Surrogate-model predictions

Formula & Symmetry & System & Theory & Result \\
\hline
TaC & - & C-site Pt with an adjacent C vacancy, rock-salt & estimated r2SCAN & migration barrier 3.92 eV \\
fcc Ag & - & Zr on the Ag site paired with a Ag vacancy & surrogate r2SCAN & diffusion barrier 0.7 eV \\
BAs & F4̄3m & interstitial vanadium diffusion, zinc-blende, doubly positive & ML-DFT (r2SCAN) & migration barrier 2.62 eV \\
HfZrO4 & - & Fe interstitial with charge +1, ordered ferroelectric & ML-r2SCAN & migration barrier 1.9 eV \\
LiTaO3 & - & +2 state of S in interstitial configuration, rhombohedral & ML-r2SCAN & long-range migration barrier 1.13 eV \\
CaF2 & Fm-3m & mobile interstitial As [+3], fluorite-type & ML-HSE06 & hopping barrier for long-range diffusion 1.81 eV \\
NiSi & Pnma & Cu migration by the vacancy mechanism, orthorhombic, on Si's site, paired with a vacancy of Si & ML-r2SCAN & migration enthalpy 1.66 eV \\
GaAs & F-43m & vanadium migration by the interstitial mechanism, zinc-blende, charge 0 & estimated r²SCAN & migration barrier 1.15 eV \\
Ga2O3 & C2/m & P migration by the vacancy mechanism, β-phase, on O's site, paired with a vacancy of O, charge +1 & ML-HSE06 & energy barrier for diffusion (excluding formation) 2.49 eV \\
Sc2O3 & Ia-3 & B migration by the interstitial mechanism, bixbyite, charge -1 & surrogate r2SCAN & migration barrier 2.03 eV \\
SiC & P63mc & interstitial Mg carrying total charge +2, 4H & ML-r2SCAN & long-range migration barrier 2.41 eV \\
In2O3 & - & C on interstitial sites [+4], bixbyite & estimated r2SCAN & diffusion barrier 1.7 eV \\
SiO2 & - & Te(O) diffusing via V(O), q = 0, α-quartz & ML-r2SCAN & migration barrier 4.88 eV \\
Cu2O & Pn-3m & Sb migration by the interstitial mechanism, cuprite, charge +1 & ML-r2SCAN & migration barrier 0.69 eV \\
Ge & Fd-3m & Sb_Ge–V_Ge complex, q = -1, diamond-cubic & ML-r2SCAN & long-range migration barrier 1.05 eV \\
C & Fd-3m & mobile interstitial Ni with charge +1, diamond-cubic & ML-predicted r2SCAN & migration barrier 0.34 eV \\